Machine-learning estimates, not calculations

We ran estimated r²SCAN+rVV10 on LaBO3 (011) (Pnma)/Ca2SnO4 (010) (Pbam) and found that its work of separation (WoS) is 1.8 J/m^2.

We ran estimated r²SCAN+rVV10 on InTe (111) (Fm-3m)/Ga (001) (Cmce) and found that its work of separation (WoS) is 1.06 J/m^2.

We ran estimated r²SCAN+rVV10 on P-6m2 MoC(10-10) on P63/mmc ScTe(10-11) and found that its work of separation (WoS) is 3.06 J/m^2.

When SrAg5 (10-10) (P6/mmm)/Nb (100) (Im-3m) is calculated with estimated r²SCAN+rVV10, the work of separation (WoS) is 2.72 J/m^2.

When NbB (001) (Cmcm)/NbGe2 (10-10) (P6_222) is calculated with estimated r²SCAN+rVV10, the work of separation (WoS) is 3.42 J/m^2.

When SrRuO3 (100) (Pnma)/HfB2 (10-11) (P6/mmm) is calculated with estimated r²SCAN+rVV10, the work of separation (WoS) is 2.77 J/m^2.

When BaNiO3 (11-20) (P6_3/mmc)/Ga2O3 (10-11) (R-3c) is calculated with estimated r²SCAN+rVV10, the work of separation (WoS) is 0.99 J/m^2.

When Hf2Si (211) (I4/mcm)/Zr3Te (110) (I-4) is calculated with estimated r²SCAN+rVV10, the work of separation (WoS) is 3.71 J/m^2.